Machine-learning estimates, not calculations

tetragonal W$_5$Si$_3$(101)/monoclinic Nb$_6$C$_5$(11$\bar{1}$) by estimated r²SCAN+rVV10 -> ideal work of separation 4.96 J/m2
Cmc21 WP2(010) on Fm-3m PbSe(100) by estimated r²SCAN+rVV10 (remark: this method failed a lab check: work of separation) -> ideal work of separation 0.53 J/m2